Values estimated by a neural network for possibly hypothetical materials:

Task: estimate the ML-r²SCAN shifted to the HSE06 gap result for Al3Na4Si3O12Cl (space group P-43n, No. 218).
Answer: photon energy hν at the 1 per micron onset of direct absorption 7.11 eV

Task: estimate the ML-r²SCAN+rVV10 result for Al(100) grown on ZrCl2(0001), fit 2.
Answer: interface dipole potential step ΔV 0.35 eV

Task: estimate the ML-r2SCAN result for La6AuZn5 (space group Immm).
Answer: 700–1350 nm absorption cross section per volume of a sphere in water in the small-particle limit 5.14 μm²/μm³

Task: estimate the ML-r2SCAN result for Mg2Hf (space group P63/mmc, No. 194).
Answer: R at λ = 550 nm 57.0 %